Q: What does ML-r2SCAN+rVV10 give for monolayer GaS on TaN(110)?
A: The work of separation without relaxation is 2.8 J/m^2.

Q: What does ML-r2SCAN+rVV10 with HSE06 band edges give for a cubic Ir(111)/M'-GdTaO4(010) stack (remark: this method failed a lab check; 4f levels left out)?
A: The Φ_Bn is 1.6 eV.